Estimates, from a fitted model

ML-estimated band gap [eV]:
Si0.94Ge0.06C: 2.83
CsPbI0.71Br2.29: 2.25
Ga0.1916Pt0.7664In0.0394Se1.0026 (gallium platinum indium selenide): 0.95
Cu2Ti2O7 (copper titanium oxide): 2.00
Gd2HfSi2O9: 6.34
Ba2GeS2Se2: 2.67
GeS3Tl2: 2.09
Br6Cs2HSc: 4.19
Rb2SnBr5.49I0.51: 2.29
Ba0.75Ge0.25Se (Fm-3m): 2.27
EuGd9Si4Se18: 1.69
BaNb2As2O11: 3.37
PdS6V2: 0.56
Pd0.2Mn0.8O (palladium manganese oxide): 2.02
CrOBr0.9Cl0.1 (Pmmn, orthorhombic): 2.11
NaCeSe3: 1.58
Cu1.218Ag0.812Cd1.04Ge0.66Si0.31Se4: 1.43
ZrBa2Ag2S5 (zirconium barium silver sulfide): 1.73
AuI3O9: 2.43
Ba2Ca3O17Sb4Ti: 3.64
Zr2P2O7 (Fm-3m): 4.62
Y(GaS2)3: 2.90
PdS4Si: 1.66
K4SnTe3 (potassium tin telluride): 1.79
Sc6Al2ZnTe13 (scandium aluminum zinc telluride): 0.76
PbTe0.67Se0.33: 0.26
Sr3N0.828I0.092O0.06Sb (Pm-3m, cubic): 1.18
Ta3Br8 (R-3m): 0.69
BaHf3Zn2N6 (barium hafnium zinc nitride): 2.37
potassium germanium tribromide (KGeBr3) (P2_1/m, monoclinic): 2.98
Al0.62Ga0.38As (aluminum gallium arsenide): 2.15
BrCl5Rb2Sn: 3.88